Read every value below as a machine-learned estimate of what the stated method would give, not as a calculation or measurement. Some random noise has been added.

With exchange and correlation described by ML-predicted HSE06, the pair binding energy for a pair of adjacent defects in α-quartz SiO2 comprising Te occupying one O site and an empty Si lattice site (remark: all defects neutral) is 7.3 eV.
Here the neutral-pair binding energy for WSe2 (P63/mmc) containing a single Au atom replacing W and substitutional Na on the W site as nearest neighbours is given by ML-predicted HSE06 as 0.8 eV.
Using ML-predicted HSE06, we find that the pair binding strength (energy by which the neutral pair lies below its separate neutral constituents) for the 1NN complex of the Ag_i defect with Ni at an interstitial site in GaN is 2.1 eV.
Evaluating the defect-pair binding energy for one Mn atom adsorbed on the sheet paired with an extra Ni atom on the monolayer at nearest-neighbour distance in monolayer WS2 (remark: all defects neutral) with ML-predicted HSE06 gives about 1.51 eV.
The neutral complex binding energy that ML-predicted HSE06 assigns to the nearest-neighbour configuration of the Hf interstitial and P substituting for O in La2O3 (P-3m1) is about 3.8 eV.
In the ML-predicted HSE06 description of Be at a site normally held by B and one Cl atom in place of a host N atom on neighbouring sites in cubic BN (remark: all defects neutral), the pairwise binding energy is 6.1 eV.
This section concerns the Al_Zn substitutional defect immediately neighbouring one O atom in an interstitial position in ZnO, whose neutral complex binding energy in ML-predicted HSE06 is 1.44 eV.
At the ML-predicted HSE06 level, the defect-pair binding energy for a pair of adjacent defects in monolayer MoS2 comprising the As_S substitutional defect and the Cl adatom (remark: all defects neutral) is 1.4 eV.
